A fitted model's guesses (not simulated directly):

When TiNiAg (I4_1/amd) is calculated with ML-r2SCAN, the predicted band-gap energy is 0.00 eV.
When amorphous Si–Pb–Hf–O (22.7 at.% Si, 7.9 at.% Pb, 5.4 at.% Hf and 64 at.% O) is calculated with ML-r2SCAN (remark: a learned potential made the glass), the dielectric constant κ (static) is 8.3.
We ran ML-HSE06 on an aluminum dopant on a zinc site in Zn3SeS2 (Cc) (remark: further charges may be stable) and found that its donor level (+/0) above Ev is 2.97 eV.
When the (001) surface of Ti2TaMoC4 (I-4m2) is calculated with ML-r2SCAN, the work function φ is 3.77 eV.